README: all listed values are machine-learned estimates of what the stated method would give and should not be cited as calculations or measurements. Some random noise has been added.

The surrogate HSE06 number for the neutral binding energy (referenced to the two isolated neutral defects, positive if pairing is favoured) of the B_i defect as a nearest neighbour of Ru at a site normally held by Ge in germanium is 2.44 eV.
For the incremental interstitial binding energy of interstitial N trapped by a monovacancy with four S substituted in its first shell in germanium (remark: all defects neutral), surrogate HSE06 yields 1.5 eV.
Surrogate r2SCAN+rVV10 puts the work of separation (relaxed, with the impurity staying on whichever surface gives the lower energy) for the Ag(001)/Ti-ended Ti5Si3(0001) (Mn5Si3 structure) interface after the addition of 13.6 atoms/nm² of F (remark: this method has passed no lab check, and failed one on pairs that react) at 0.58 J/m2.
Method: surrogate r2SCAN; property: segregation energy per dopant atom; structure: Ga on a host lattice site at the plane of contact between CaGe and Ge(001) (remark: an idealized interface); value: -0.5 eV.
Within surrogate r2SCAN, the segregation energy per dopant atom for an extra Mo atom between lattice sites at an interface site in the LaCu2/Si(111) stack (remark: an idealized interface) comes to -1.7 eV.
What does surrogate HSE06 give for the binding energy (cost of moving the two defects far apart, all species neutral) of a complex of a single B atom replacing Y and substitutional Ni on the Y site at nearest-neighbour separation in bixbyite Y2O3? 1.3 eV.
For the interfacial work of separation of Cd(0001) deposited over F impurities at 1.2e15 cm⁻² on tetragonal zirconia-type ZrO2(101) (remark: not checked against measurements), surrogate r2SCAN yields about 1.00 J/m2.
If you need the pairwise binding energy for the 1NN complex of substitutional Bi on the N site with one B atom in an interstitial position in cubic BN (remark: all defects neutral), surrogate HSE06 gives -1.12 eV.
